Q: What does ML-DFT-r2SCAN give for Lu3Ta2SbO12 [Amm2] (at 300 K)?
A: The lattice thermal conductivity without isotope scattering is 3.1 W/m-K.

Q: What does ML-DFT-r2SCAN give for cubic CaGaOs2 (311) [Fm-3m, No. 225]?
A: The WF is 3.0 eV.

Task: estimate the ML-DFT-r2SCAN result for trigonal PdPbTeO6 [P-31c, No. 163] (remark: without LO-TO splitting).
Answer: highest Γ-point phonon frequency 655 cm⁻¹

Task: estimate the ML-r2SCAN+rVV10 result for LiY8CuAs6 [P-31m].
Answer: ΔHf -1.4 eV/atom

Q: What does ML-r2SCAN+rVV10 give for LaScAsP [R3m] (remark: without LO-TO splitting)?
A: The highest Γ-point phonon frequency is 284 cm⁻¹.

Q: What does ML-r2SCAN+rVV10 give for Zr2SiAsTe2 (2L) (remark: this method failed a lab check)?
A: The ideal work of separation is 0.41 J/m^2.

Task: estimate the ML-DFT-r2SCAN result for Ba2SrCo2Pt4S9 [P1].
Answer: hole mass 2.9 m_e

Task: estimate the ML-DFT-HSE06 result for orthorhombic Ti2GeO5 [Pbam, No. 55].
Answer: estimated E_gap 1.9 eV